| crystal | space group | system | functional | remark | result |
|---|---|---|---|---|---|
| Ca–Si–Al–O glass (18.2 at.% Ca, 16.2 at.% Si, 6.1 at.% Al and 59.6 at.% O) | - | - | ML-r²SCAN+rVV10 | a learned potential made the glass | Young's modulus 76 GPa |
| Ga2Sb6Ti5Zr5 | P4/mmm, no. 123 | (001) facet | ML-r²SCAN | - | work function 3.91 eV |
| Ta4AlC3 (0001)/YSb (100) interface | - | - | ML-r²SCAN+rVV10 with HSE06 band edges | this method failed a lab check | electron barrier -0.02 eV |
| Te–La–Ti–O glass (18.8 at.% Te, 9.4 at.% La, 6.6 at.% Ti and 65.1 at.% O) | - | - | ML-r²SCAN+rVV10 | a learned potential made the glass | formation energy -2.23 eV/atom |
| largely disordered Ag3Ru electrode on a-Al2O3, interfacial oxygen 4.5 nm⁻² | - | - | ML-r²SCAN | a learned potential made the glass; this method failed a lab check | effective work function 5.80 eV |
| La3Ni on amorphous Al2O3 | - | - | ML-r²SCAN | a learned potential made the glass | unrelaxed work of separation 3.12 J/m² |
| LaSnAu | C2/m | (11-2) surface | ML-RPBE | - | adsorption energy of C by RPBE 3.22 eV |
| AlY3 | P63/mmc, no. 194 | (10-12) facet | ML-r²SCAN | - | work function 3.07 eV |
| Ag3IrTi8 | P3m1, no. 156 | - | ML-r²SCAN | - | predicted band gap 0.00 eV |
| KP8Sr | C2/c, no. 15 | - | ML-r²SCAN+rVV10 | - | mean lattice thermal conductivity with one isotope of each element at 300 K by the Boltzmann equation in r2SCAN 0.84 W/(m K) |
| RaPa4O10 | I4/mmm | - | ML-r²SCAN | - | bulk modulus 180 GPa |
| Nb2O5 (111) covered by Au (001) | - | - | ML-r²SCAN+rVV10 | this method failed a lab check | work of separation 0.61 J/m² |